Machine-learning estimates, not calculations

| Formula | Symmetry | System | Method | Result |
|---|---|---|---|---|
| Hf0.5Zr0.5O2 in hafnia's polar orthorhombic form, with Hf and Zr in alternate (001) planes | - | interstitial Fe atoms with charge +2 | ML-predicted r2SCAN | kinetic barrier to long-range diffusion 2.32 eV |
| Sc2O3 | Ia-3 | Sr hopping via vacancies, bixbyite, on Sc's site, paired with a vacancy of Sc, charge -4 | surrogate HSE06 | hopping barrier for long-range diffusion 2.77 eV |
| ZnTe | F-43m | vacancy-mediated S_Te (V_Te partner) carrying total charge +2, zinc-blende | ML-predicted r2SCAN | migration barrier 1.47 eV |
| zinc-blende GaP | - | mobile interstitial B in charge state +3 | surrogate r2SCAN | hopping barrier for long-range diffusion 1.28 eV |
| La2O3 | - | mobile interstitial Ta [+1], hexagonal | estimated HSE06 | activation energy for migration 1.43 eV |
| wurtzite BeO | - | -2 state of substitutional C on the Be sublattice diffusing with a Be vacancy | ML-estimated r2SCAN | rate-limiting migration barrier 2.7 eV |
| MgO | Fm-3m | migration of interstitial antimony, rock-salt, charge +3 | surrogate r2SCAN | activation energy for migration 2.13 eV |
| SiC | F-43m | Mo_Si-V_Si pair carrying total charge -2, 3C | ML-HSE06 | diffusion barrier 4.19 eV |